Estimated by a model fitted to DFT

Calculations on β-Co(100)/matlockite-type CaHBr(001) with estimated r²SCAN+rVV10 (remark: this method failed a lab check: work of separation) yield a work of separation per unit area of 0.23 J/m2.
Calculations on cubic Ba3SnO(110)/cubic Laves phase PrMg2(110) with estimated r²SCAN+rVV10 yield a work of separation per unit area of 0.89 J/m2.
Calculations on I4/mmm NbPd3(101) on Cmcm FeAl6(111) with estimated r²SCAN+rVV10 yield a work of separation per unit area of 3.86 J/m2.
Calculations on trigonal AgScSe2(10-14)/orthorhombic K2Se3(010) with estimated r²SCAN+rVV10 yield a work of separation per unit area of 0.77 J/m2.
Calculations on P4/mmm FePt(100) on Pnma Co2Si(101) with estimated r²SCAN+rVV10 yield a work of separation per unit area of 4.77 J/m2.
Calculations on Pnma LaInO3(110) on I41/amd HfSiO4(101) with estimated r²SCAN+rVV10 yield a work of separation per unit area of 1.68 J/m2.
With estimated r²SCAN+rVV10, we obtain for a film of CoAl(110) on ThO2(111) (remark: this method failed a lab check: a work of adhesion's change between two substrates) an interface separation energy of 1.1 J/m2.
Calculations on P63/mmc MoSe2(0001) on P-421m AgYTe2(100) with estimated r²SCAN+rVV10 yield a work of separation per unit area of 0.21 J/m2.